Estimates for ideal, clean interfaces

Task: estimate the ML-predicted r2SCAN+rVV10 result for Fm-3m Th(110) on Fm-3m TaC(100).
Answer: W_sep 2.3 J/m^2